Machine-learning estimates, not calculations

ML-estimated HSE06 run on argutite (GeO2), interstitial Be next to interstitial F finished: binding energy evaluated at the conduction band's bottom = 1.43 eV
ML-predicted HSE06 run on monoclinic ZrO2 [P21/c], first-neighbour pair formed by Lu on the Zr sublattice and an extra H atom between lattice sites finished: defect-pair binding energy for Lu_Zr(-1) + H_i(-1) → Lu_Zr–H_i(-2) = -0.1 eV
ML-estimated HSE06 run on Hf0.5Zr0.5O2 in hafnia's polar orthorhombic form, with Hf and Zr in alternate (001) planes, Y on the Zr sublattice directly beside the Fe-on-Hf substitution finished: binding energy for E_F pinned at mid-gap = -0.06 eV
estimated HSE06 run on bixbyite Y2O3, germanium on the yttrium site next to interstitial iron finished: binding energy of the +3 complex = 0.36 eV
ML-HSE06 run on silicon, tellurium at a silicon site paired with a Li_i interstitial finished: binding energy with pair and constituents neutral = 0.43 eV
surrogate HSE06 run on zinc-blende ZnTe, Ti on Zn's site next to Zr on Zn's site finished: fixed-charge binding energy for Ti_Zn(0) + Zr_Zn(+2) → Ti_Zn–Zr_Zn(+2) = 0.23 eV
surrogate HSE06 run on β-Ga2O3 [C2/m], complex of iodine replacing an oxygen atom and silicon in place of one gallium atom finished: charge-neutral pair binding energy = -0.8 eV
estimated HSE06 run on wurtzite GaN, Be-on-Ga substitution adjacent to Co at an interstitial site finished: binding energy of the 0 complex = 1.15 eV
ML-HSE06 run on rutile SnO2 [P42/mnm], complex of gallium replacing a tin atom and a Mo_Sn substitution finished: binding energy (positive if they attract) (Ga_Sn(-1) + Mo_Sn(+1) → Ga_Sn–Mo_Sn(0)) = 0.59 eV
surrogate HSE06 run on InGaZnO4 [P2/m], first-neighbour pair formed by the Sr-on-In substitution and Sc occupying one Ga site, an ordered alloy finished: energy released by the reaction Sc_Ga(0) + Sr_In(+1) → Sc_Ga–Sr_In(+1) = 0.06 eV
ML-HSE06 run on bulk 2H-WS2, complex of a F_S substitution and a beryllium atom at an interstitial site finished: association energy for F_S(0) + Be_i(+1) → F_S–Be_i(+1) = 1.33 eV
estimated HSE06 run on monoclinic HfO2 [P21/c], substitutional Lu on the Hf site with Fe at an interstitial site as its nearest neighbour finished: binding energy of the neutral pair = 3.56 eV
surrogate HSE06 run on β-Si3N4, single La atom replacing Si paired with the Sn_Si substitutional defect at nearest-neighbour distance finished: equilibrium binding energy at the valence band's top = 0.28 eV
ML-estimated HSE06 run on germanium, Te on Ge's site next to a vacancy of Ge finished: binding energy (positive if they attract) (Te_Ge(+2) + v_Ge(-4) → Te_Ge–v_Ge(-2)) = 2.7 eV
ML-HSE06 run on ceria (CeO2) [Fm-3m], Ti on Ce's site next to interstitial Fe finished: defect-pair binding energy for Ti_Ce(0) + Fe_i(0) → Ti_Ce–Fe_i(0) = 1.06 eV
ML-estimated HSE06 run on SiGe, ordered as zinc blende (the real alloy is random), zinc replacing a silicon atom beside boron in place of one silicon atom finished: binding energy (positive if they attract) (B_Si(-1) + Zn_Si(0) + h⁺ → B_Si–Zn_Si(0)) = 0.17 eV
ML-HSE06 run on CuAu-I ordered InGaAs2 [P-4m2], V_In-F_i pair, an ordered alloy finished: fixed-charge binding energy for v_In(-1) + F_i(+1) → v_In–F_i(0) = 1.45 eV
ML-HSE06 run on zircon-type HfSiO4, nearest-neighbor pair of tungsten substituting for silicon and substitutional fluorine on the oxygen sublattice finished: binding energy of the complex formed via F_O(+1) + W_Si(+2) → F_O–W_Si(+3) = -0.7 eV
ML-predicted HSE06 run on α-Al2O3, complex of P in place of one Al atom and Sn on the Al site finished: binding energy associated with P_Al(+2) + Sn_Al(+1) → P_Al–Sn_Al(+3) = -0.76 eV
ML-HSE run on wurtzite ZnO [P63mc], Sr on Zn's site next to interstitial vanadium (V, which isn't a vacancy) finished: E_bind (positive = bound) for Fermi energy at mid-gap = 0.16 eV
ML-predicted HSE06 run on zinc-blende GaAs, first-neighbour pair formed by Y on the Ga sublattice and a single B atom replacing Ga finished: pair binding energy for a Fermi level at the conduction band's bottom = 0.18 eV
ML-predicted HSE06 run on zinc-blende BN, Nb occupying one B site directly beside the Cd-on-B substitution finished: reaction energy gain for Cd_B(-1) + Nb_B(+1) → Cd_B–Nb_B(0) = 1.11 eV
ML-predicted HSE06 run on diamond, Bi on the C sublattice with interstitial Cu as its nearest neighbour finished: binding energy (positive if they attract) (Bi_C(-1) + Cu_i(-1) → Bi_C–Cu_i(-2)) = 0.64 eV
ML-estimated HSE06 run on 2H-MoS2, nearest-neighbor pair of an extra, interstitial nickel atom and an extra, interstitial hydrogen atom finished: equilibrium binding energy at the conduction band's bottom = 0.58 eV